# Estimates from a network trained on simulations for materials that may not exist

At the ML-r²SCAN, from the Fermi surface level, Tc2Te (P63/mmc) shows a mean plasma frequency of 4.14 eV.
According to ML-r2SCAN, Mg<sub>6</sub>SrZn<sub>6</sub> (Immm, No. 71) has a plasma frequency of 5.18 eV.